Values estimated by a neural network for possibly hypothetical materials (not first-principles results)

We ran ML-HSE06 with spin–orbit coupling on a gallium arsenide/In0.375Al0.3125Ga0.3125P heterostructure, (001) orientation, at the in-plane lattice constant of Al0.3125Ga0.6875P (remark: this method failed a lab check) and found that its valence band lineup (first layer measured from the second layer) is 0.7 eV.
When a-Ga–Ge–Sb–Se (3 at.% Ga, 12 at.% Ge, 7 at.% Sb and 78 at.% Se) is calculated with ML-r2SCAN+D3 (remark: a learned potential made the glass), the energy of formation per atom is -0.1 eV atom⁻¹.
When Rb1 Te2 Y1 [R-3m, #166] is calculated with ML-r2SCAN+rVV10, the formation energy from the elements is -1.7 eV atom⁻¹.
We ran an ML model of a dielectric-dependent hybrid with spin–orbit coupling on Y0.5Bi0.5InO3/BiLuO3 on Sr0.5Pb0.5TiO3(001) (remark: this method failed a lab check) and found that its valence band lineup (first layer measured from the second layer) is -0.2 eV.